# Learned estimates of DFT results for known or invented materials (not first-principles results)

compound  symmetry  functional  result
BaSiO3(001) covered by RbF(100)  -  ML-r²SCAN+rVV10 with HSE06 band edges  CBO (RbF relative to BaSiO3) -0.55 eV
Fe4Hf2MgP  P4/mmm  ML-r²SCAN  Fermi-level spin polarization magnitude 6.5 %